Approximate values from a learned model for possibly hypothetical materials (not simulated directly)

crystal	symmetry	functional	result
tetragonal PtMg2	No. 123	ML-r²SCAN	reflectivity at 450 nm 52 %
orthorhombic CaMg10Sc6AgBi	No. 62	ML-r²SCAN	small-sphere absorption in water over the 400–700 nm range 21 μm²/μm³